Estimated by a model fitted to DFT

1. 2H-aluminum nitride, complex formed by As substituting for N and Sn substituting for Al: ML-HSE binding energy (positive if they attract) (As_N(0) + Sn_Al(-1) → As_N–Sn_Al(-1)) 0.69 eV
2. monoclinic gallium oxide, complex formed by Ti substituting for Ga and Cr at an interstitial site: ML-predicted HSE binding energy (positive if they attract) (Ti_Ga(0) + Cr_i(0) → Ti_Ga–Cr_i(0)) 0.12 eV
3. o-hafnium oxide (Pca21), complex formed by Ti substituting for Hf and H at an interstitial site: estimated HSE binding energy (positive if they attract) (Ti_Hf(-2) + H_i(-1) → Ti_Hf–H_i(-3)) -0.02 eV
4. wurtzite gallium nitride, complex formed by Ge substituting for Ga and Li at an interstitial site: estimated HSE binding energy (positive if they attract) (Ge_Ga(+1) + Li_i(+1) + 2 e⁻ → Ge_Ga–Li_i(0)) -0.47 eV
5. 4H-silicon carbide, complex formed by Cl substituting for C and Cr at an interstitial site: estimated HSE binding energy (positive if they attract) (Cl_C(+3) + Cr_i(+1) → Cl_C–Cr_i(+4)) -1.4 eV
6. alpha-alumina, complex formed by Fe substituting for Al and Mg substituting for Al: surrogate HSE binding energy (positive if they attract) (between neutral defects) 1.1 eV
7. alpha-quartz germanium dioxide, complex formed by Se substituting for O and Be at an interstitial site: ML-estimated HSE binding energy (positive if they attract) (between neutral defects) 0.62 eV
8. 2H-tungsten diselenide, complex formed by B substituting for W and Ba substituting for W: ML-HSE binding energy (positive if they attract) (B_W(-1) + Ba_W(-1) → B_W–Ba_W(-2)) 1.37 eV